crystal & functional & interface energy [J m-2] \\
\hline
Er$_3$Si$_5$ on a ZnO (000$\bar{1}$) substrate & ML-DFT (r2SCAN) & -4.9 \\